Values estimated by a neural network for known or invented materials (not first-principles results):

When cubic CuCdSi₃As₅ (P4̄3m) is calculated with ML-G0W0 with spin-orbit coupling, the predicted band gap is 0.63 eV.
When Nd₂O₂Se(0001) (P3̄m1) contacted by Pt₂Si(100) (I4/mmm) is calculated with ML-r²SCAN+rVV10 with HSE06 band edges (remark: this method failed a lab check; 4f levels left out), the electron barrier is 1.63 eV.
We ran ML-r²SCAN+rVV10 on melt-quenched amorphous tantalum titanium bismuth oxide (Ti/(Ta+Ti+Bi) = 0.39, Bi/(Ta+Ti+Bi) = 0.06) (remark: a learned potential made the glass) and found that its density is 6.54 g/cm³.
We ran ML-DFT-r2SCAN on tetragonal NbRh₅Zn₄ (P4/mmm) and found that its shear modulus is 79 GPa.